Machine-learning estimates for real and hypothetical materials

| crystal | symmetry | system | method | remark | result |
|---|---|---|---|---|---|
| RaSrTe2 | No. 166 | - | ML-HSE06 | - | estimated SOC-corrected minimum direct gap 2.67 eV |
| W2AgS2 | No. 11 | - | ML-r2SCAN | - | Re(ε) at 633 nm 13.8 |
| YIn7N8 | No. 8 | - | ML-r2SCAN | - | highest e31,f under substrate clamping 0.86 C/m² |
| BaSr3N2Br2 | No. 166 | at 300 K | ML-r2SCAN | - | percentage of the inverse lifetime of heat-carrying phonons due to four-phonon collisions 12.8 |
| amorphous Te0.59Se0.25Ge0.16 | - | - | ML-r²SCAN+rVV10 | a learned potential made the glass | mean coordination number (MCN) 2.4 |
| Ca2AgGa5 | No. 63 | - | ML-r2SCAN | - | phonon zero-point energy EZP 25.1 meV per atom |
| film of tetragonal Ta2Si(101) on cubic LaNi2(111) | - | - | ML-r²SCAN+rVV10 | - | contact potential difference 0.69 eV |
| C12H16Cl2CuMo4O2 | P-1 | - | ML-r²SCAN+rVV10 | - | energy separation to the next valence band of the same spin 0.125 eV |